Source of all values: a machine-learned model estimating the named method's output, not calculations or measurements. Some random noise has been added.

In the ML-estimated HSE06 description of the chlorine-zirconium pair (Cl_Si–Zr_Si) in silicon-I, the complex binding energy for neutral defects (positive if bound) is 2.5 eV.
What does ML-estimated r2SCAN+rVV10 give for the relaxed separation energy per unit area of an interface holding oxygen at a coverage of 0.90 ML between gold(111) and polar orthorhombic hafnia-structured zirconia(110) (remark: this method failed a lab check: a work of adhesion's change between two substrates)? 1.0 J/m2.
For a defect pair in 1L molybdenum ditelluride with an adsorbed sulfur atom next to the oxygen-on-Mo substitution, we find the ML-estimated HSE06 defect-pair binding energy (all species neutral, positive for attraction) to be 0.9 eV.
ML-estimated HSE06 | the Zr(i)–Na(i) pair in 4H-SiC (#186) | pair binding energy (neutral pair from neutral constituents, positive if bound) | 1.90 eV
Result for indium at a site normally held by Ge located at the germanium(001)/zirconium monogermanide boundary (remark: an idealized interface), ML-estimated r²SCAN level, dopant segregation energy: about -1.1 eV.
For the E<sub>b</sub> for neutral pair from neutral constituents (> 0 is attractive) for a S–Ti defect pair (S<sub>i</sub>–Ti<sub>i</sub>) in cubic boron arsenide (F-43m, no. 216), the ML-estimated HSE06 value is 1.9 eV.
With exchange and correlation described by ML-estimated HSE06, the binding energy (positive if they attract) (between neutral defects) for a W–B defect pair (W<sub>i</sub>–B<sub>i</sub>) in GaP is 1.9 eV.
This section concerns a $\mathrm{S_{i}}$-$\mathrm{P_{N}}$ pair in zinc-blende BN, whose binding energy E$_b$ for neutral pair from neutral constituents (> 0 is attractive) in ML-estimated HSE06 is 1.4 eV.
The ML-estimated HSE06 functional places the binding energy (neutral defects, > 0 is attractive) for the As(O)–N(O) complex in rhombohedral perovskite lanthanum aluminum oxide at 1.33 eV.
We consider an iron interstitial paired with arsenic incorporated on the sulfur sublattice (Fe_i–As_S) in 2H-MoS2, for which the ML-estimated HSE06 E_bind (neutral pair from neutral constituents, isolated defects minus complex) is 1.1 eV.
